Surrogate-model predictions

Calculations on Lu on Hf's site next to Si on Hf's site in HfO2 [Pca21] with surrogate HSE (remark: shallow levels aren't counted) yield a (-3/-2) level relative to the valence band maximum of 5.21 eV.
With surrogate HSE, we obtain for the (Fe_Hf + Sr_Hf) complex in ordered Hf0.5Zr0.5O2 [#7] (alloy with ordered site occupancy) (remark: shallow levels aren't counted) a (-5/-4) level relative to the valence band maximum of 5.57 eV.
Calculations on the (Nb_Zr + Ti_Zr) complex in monoclinic zirconium(IV) oxide [#14] with estimated HSE (remark: shallow levels aren't counted) yield a (0/+1) level relative to the valence band maximum of 3.52 eV.